Estimated by a model fitted to DFT

Within surrogate r²SCAN+rVV10, a film of Bi(01$\bar{1}$2) on RuO$_2$(100) is found to have an ideal work of separation of 0.89 J m-2.